Estimates, from a fitted model

Columns: ML-estimated highest phonon frequency [cm⁻¹]; ML-estimated formation enthalpy [eV/atom]; ML-estimated volume per atom [Å³/atom]; ML-estimated Debye temperature Θ_D [K]
MoIrO4 | 790, -1.44, 11.03, 450
Zn2BiSe4 | 240, -0.58, 25.5, 200
SiAs2O5 | 1100, -2.00, 15.01, 320
TbSm3HgS7 | 350, -1.98, 22.6, 250
K2PtI4 | 190, -1.06, 41.5, 110
K3CoO2 | 520, -1.29, 21.4, 260
Cd1.9Ca0.1O [Pn-3m] | 400, -0.85, 17.48, 220
SnIr2O5 | 720, -1.11, 11.49, 360